Estimated by a model fitted to DFT

monoclinic Ir$_4$Si$_5$(001)/tetragonal PdHg(110) interface
functional: ML-estimated r²SCAN+rVV10
work of separation per unit area: 2.41 J/m^2

orthorhombic ScGe$_2$(021)/marcasite-type OsSb$_2$(010) interface
functional: ML-estimated r²SCAN+rVV10
remark: this method failed a lab check: work of separation
work of separation per unit area: 1.63 J/m^2

cubic MgPd(100)/fcc Ag(111) interface
functional: ML-estimated r²SCAN+rVV10
work of separation per unit area: 2.45 J/m^2

orthorhombic YF$_3$(010)/cubic SrTiO$_3$(110) interface
functional: ML-estimated r²SCAN+rVV10
work of separation per unit area: 1.43 J/m^2

SiC(110) (F$\bar{4}$3m)/rhombohedral Ba$_2$BiSbO$_6$(11$\bar{2}$0) interface
functional: ML-estimated r²SCAN+rVV10
work of separation per unit area: 2.08 J/m^2

P63/mmc MnAs(10-10) on I41/a SrMoO4(001)
functional: ML-estimated r²SCAN+rVV10
remark: this method failed a lab check: work of separation
work of separation per unit area: 0.55 J/m^2

CsCl-type TmTl(110)/rhombohedral KPrO$_2$(10$\bar{1}$4) interface
functional: ML-estimated r²SCAN+rVV10
remark: this method failed a lab check: work of separation
work of separation per unit area: 0.92 J/m^2

cubic Ar(100)/ferroelectric orthorhombic ZrO$_2$(100) interface
functional: ML-estimated r²SCAN+rVV10
work of separation per unit area: 0.21 J/m^2

Pm-3m NbRh3(110) on Fm-3m Pt(111)
functional: ML-estimated r²SCAN+rVV10
work of separation per unit area: 4.64 J/m^2

cubic YPd$_3$(110)/NaTl-type LiGa(100) interface
functional: ML-estimated r²SCAN+rVV10
work of separation per unit area: 2.9 J/m^2

hexagonal Zr$_5$Si$_3$(0001)/hexagonal CdS(0001)A interface
functional: ML-estimated r²SCAN+rVV10
remark: this method failed a lab check: work of separation
work of separation per unit area: 2.4 J/m^2

fcc Pd(111)/monoclinic Ta$_6$S(10$\bar{1}$) interface
functional: ML-estimated r²SCAN+rVV10
work of separation per unit area: 4.47 J/m^2